Output of a DFT surrogate for materials that may not exist

ML-r²SCAN+rVV10 with HSE06 band edges predicts that a film of SrS(100) on Ge(111) has a valence band lineup (SrS measured from Ge) of -2.5 eV. ML-r²SCAN+rVV10 with HSE06 band edges gives Cmc21 K2S3(110) on P63/m Sr3GaN3(0001) a valence band lineup (K2S3 measured from Sr3GaN3) of -0.6 eV. ML-r²SCAN+rVV10 with HSE06 band edges gives P42/mnm ZnSb2O6(101) on P4mm PbTiO3(100) a valence band lineup (ZnSb2O6 measured from PbTiO3) of -1.6 eV. ML-r²SCAN+rVV10 with HSE06 band edges gives a film of ZrSe3(101) on NaBr(100) a valence band lineup (ZrSe3 measured from NaBr) of 1.8 eV. ML-r²SCAN+rVV10 with HSE06 band edges gives a film of Bi2MoO6(120) on ZnAl2S4(100) a valence band lineup (Bi2MoO6 measured from ZnAl2S4) of -1.2 eV. ML-r²SCAN+rVV10 with HSE06 band edges gives a film of orthorhombic BiVO4(010) on InSb(100) a valence band lineup (BiVO4 measured from InSb) of -3.3 eV. ML-r²SCAN+rVV10 with HSE06 band edges predicts that Pnma BaH2(100) on Fm-3m PbSe(100) has a valence band lineup (BaH2 measured from PbSe) of -1.6 eV. ML-r²SCAN+rVV10 with HSE06 band edges predicts that a film of SrMg2Sb2(0001) on rhombohedral InSe(0001) has a valence band lineup (SrMg2Sb2 measured from InSe) of 1.5 eV. ML-r²SCAN+rVV10 with HSE06 band edges gives a film of cubic ZnS(110) on La2Si2O7(001) a valence band lineup (ZnS measured from La2Si2O7) of 1.9 eV. ML-r²SCAN+rVV10 with HSE06 band edges predicts that a film of SmSI(0001) on Te2O5(100) (remark: 4f levels left out) has a valence band lineup (SmSI measured from Te2O5) of 2.5 eV. ML-r²SCAN+rVV10 with HSE06 band edges predicts that a film of CaPdF6(01-12) on Ge(111) has a valence band lineup (CaPdF6 measured from Ge) of -3.6 eV. ML-r²SCAN+rVV10 with HSE06 band edges predicts that a film of NbRuSb(110) on WSe2(0001) has a valence band lineup (NbRuSb measured from WSe2) of 0.5 eV. ML-r²SCAN+rVV10 with HSE06 band edges predicts that P4/nmm LaOF(001) on Fm-3m PbSe(100) has a valence band lineup (LaOF measured from PbSe) of -2.5 eV. ML-r²SCAN+rVV10 with HSE06 band edges gives a film of Cs2TeBr6(111) on tetragonal ZrO2(001) a valence band lineup (Cs2TeBr6 measured from ZrO2) of 1.6 eV. ML-r²SCAN+rVV10 with HSE06 band edges predicts that a film of PbF2(110) on ZnGa2O4(110) has a valence band lineup (PbF2 measured from ZnGa2O4) of 0.0 eV. ML-r²SCAN+rVV10 with HSE06 band edges predicts that a film of HgCdTe2(001) [zincblende (100)] on Ge(111) has a valence band lineup (HgCdTe2 measured from Ge) of -0.6 eV. ML-r²SCAN+rVV10 with HSE06 band edges predicts that I222 Ag2BaSnSe4(010) on Fm-3m HfO2(110), fit 3 has a valence band lineup (Ag2BaSnSe4 measured from HfO2) of 3.0 eV. ML-r²SCAN+rVV10 with HSE06 band edges predicts that a film of Ba2MgWO6(100) on Zn2SnO4(010) [spinel (110)], fit 2 has a valence band lineup (Ba2MgWO6 measured from Zn2SnO4) of -0.6 eV. ML-r²SCAN+rVV10 with HSE06 band edges gives a film of SrMg2As2(0001) on CuBSe2(103) a valence band lineup (SrMg2As2 measured from CuBSe2) of 0.4 eV. ML-r²SCAN+rVV10 with HSE06 band edges predicts that a film of BAs(110) on PrN(100) (remark: 4f levels left out) has a valence band lineup (BAs measured from PrN) of -0.6 eV. ML-r²SCAN+rVV10 with HSE06 band edges predicts that a film of Sr2Nb2O7(010) on MoSe2(0001) has a valence band lineup (Sr2Nb2O7 measured from MoSe2) of -2.3 eV. ML-r²SCAN+rVV10 with HSE06 band edges predicts that a film of LaYO3(110) on 4H SiC(0001)B, fit 2 has a valence band lineup (LaYO3 measured from SiC) of -2.2 eV. ML-r²SCAN+rVV10 with HSE06 band edges gives R-3m CuGaO2(01-12) on F-43m BP(111)B a valence band lineup (CuGaO2 measured from BP) of -1.1 eV. ML-r²SCAN+rVV10 with HSE06 band edges predicts that a film of Li2Te(110) on Ta3N5(001) has a valence band lineup (Li2Te measured from Ta3N5) of 0.8 eV. ML-r²SCAN+rVV10 with HSE06 band edges predicts that a film of SrSnO3(001) on tetragonal HfO2(001) has a valence band lineup (SrSnO3 measured from HfO2) of -0.1 eV. ML-r²SCAN+rVV10 with HSE06 band edges predicts that a film of hexagonal CdSe(10-10) on BeS(110) has a valence band lineup (CdSe measured from BeS) of 0.9 eV. ML-r²SCAN+rVV10 with HSE06 band edges predicts that a film of hexagonal CdSe(10-10) on SnSe(010) (Cmcm) has a valence band lineup (CdSe measured from SnSe) of -1.2 eV. ML-r²SCAN+rVV10 with HSE06 band edges predicts that a film of ZnTe(110) on Y3GaO6(110) has a valence band lineup (ZnTe measured from Y3GaO6) of 2.2 eV. ML-r²SCAN+rVV10 with HSE06 band edges predicts that a film of Al5C3N(0001) on Mg2NF(001) has a valence band lineup (Al5C3N measured from Mg2NF) of 0.8 eV. ML-r²SCAN+rVV10 with HSE06 band edges predicts that a film of NdOCl(001) on KAuO2(010) (remark: 4f levels left out) has a valence band lineup (NdOCl measured from KAuO2) of -4.1 eV. ML-r²SCAN+rVV10 with HSE06 band edges predicts that a film of In2Se3(10-10) on Ag2ZnSnS4(001) has a valence band lineup (In2Se3 measured from Ag2ZnSnS4) of -0.3 eV. ML-r²SCAN+rVV10 with HSE06 band edges predicts that a film of tetragonal PbTiO3(100) on ZrS2(0001) has a valence band lineup (PbTiO3 measured from ZrS2) of 0.9 eV.